Crystal & Symmetry & Functional & Predicted energy band gap [eV] \\
\hline
rhombohedral Rb3PtO6 & R32 & ML-DFT (r2SCAN) & 0.1 \\
orthorhombic Y2NbPbO7 & Pnma & ML-DFT (r2SCAN) & 0.6 \\